# Approximate values from a learned model for materials that may not exist (not simulated directly)

Compound; Space group; Case; Method; Remark; Ionization potential (IP) [eV]
RbLaZnTe3; Cmcm; (001) slab, from the bulk band edges; ML-r2SCAN+rVV10; -; 5.03
Li3CoO3; P-1; (11-2) slab, from the bulk band edges; ML-r2SCAN+U; -; 4.86
strontium zirconate; R-3c; (10-11) slab, from the bulk band edges; ML-r²SCAN; -; 5.89
YTiF7; P21/c; (001) surface, from the bulk band edges; ML-r²SCAN; -; 10.79
RbLiBeTe2; I-4m2; (001) slab, from the bulk band edges; ML-HSE06; -; 2.50
Sr5GeP2; Pna21; (010) slab, from the bulk band edges; ML-HSE06; -; 2.74
Ga4SiGeS2; P-31m; (2-1-12) surface, from the bulk band edges; ML-HSE06; -; 5.25
LiSm2SbO6; P21/c; (10-1) slab, from the bulk band edges; ML-r²SCAN; 4f levels left out; 6.68
Mg3MnO2(GdO3)2; C2/m; (201) slab, from the bulk band edges; ML-r2SCAN+U; -; 5.88
CaBeSi2Sb4; I-4; (100) slab, from the bulk band edges; ML-HSE06; -; 4.53
Zr(SeO3)2; P21/c; (011) surface, from the bulk band edges; ML-r²SCAN; -; 8.05
CeHf3Ti3SnO16; C2; (113) slab, from the bulk band edges; ML-HSE06; -; 8.21
Ba2NiF6; Cmce; (310) slab, from the bulk band edges; ML-r²SCAN; -; 6.88
MgGd2O4; P4122; (110) slab, from the bulk band edges; ML-HSE06; -; 5.81
Ag2HgGeS4; I-4; (110) slab, from the bulk band edges; ML-HSE06; -; 6.58
lithium indium diselenide; I-42d; (102) slab, from the bulk band edges; ML-HSE06; -; 6.60
PdGeTe3; C2/m; (51-1) surface, from the bulk band edges; ML-HSE06; -; 5.43
Be3Al2Ge3As8; I-43m; (100) surface, from the bulk band edges; ML-HSE06; -; 5.29
ScGa15Al16As32; I-42m; (211) slab, from the bulk band edges; ML-r2SCAN+rVV10; -; 5.34
Sr3RhAmO6; R-3c; (01-12) slab, from the bulk band edges; ML-HSE06; -; 3.51
Ba5Zr2N6; P-1; (1-10) slab, from the bulk band edges; ML-HSE06; -; 2.18
InPSe2S2; C2; (100) slab, from the bulk band edges; ML-HSE06; -; 6.75
barytocalcite barium calcium carbonate; -; (10-2) slab, from the bulk band edges; ML-HSE06; -; 6.76
Ba3La2O6; P-3m1; (0001) surface, from the bulk band edges; ML-HSE06; -; 4.77
MnMo4Se8; F-43m; (100) slab, from the bulk band edges; ML-HSE06; -; 5.46
bismuth oxyselenide; R-3m; (0001) slab, from the bulk band edges; ML-r2SCAN+rVV10; -; 5.36
Cd2TiCl4; Pbam; (011) slab, from the bulk band edges; ML-r2SCAN+U; -; 4.84
AlSnF7; P-42m; (100) slab, from the bulk band edges; ML-HSE06; -; 12.06
Cd2RhF7; P21/c; (001) surface, from the bulk band edges; ML-HSE06; -; 8.50
K6Hf3Nb3Ag7S20; P1; (010) slab, from the bulk band edges; ML-r2SCAN+rVV10; -; 5.18
zinc silicon nitride; Pna21; (100) slab, from the bulk band edges; ML-HSE06; -; 7.02
zirconia; C2/m; (100) slab, from the bulk band edges; ML-r²SCAN; -; 7.90